These calculated values have been blurred a little, so none is exact

At the approximate r2SCAN level, N migration by the interstitial mechanism in GaSb (F-43m) (zinc-blende, charge 0, unpaired electrons: 1) (remark: The search reached its limit of time before it had tried every likely hop, so a lower path is likelier than usual; The final single points moved r2SCAN's barrier by +0.23 eV, so it depends on the k-points, or on which electronic state a run finds) shows a kinetic barrier to long-range diffusion (in all three dimensions) of 0.82 eV. At the approximate HSE06 level, Pd on interstitial sites in the 0 charge state in BN (hexagonal) shows a kinetic barrier to long-range diffusion (within the (0 0 1) plane) of 0.42 eV.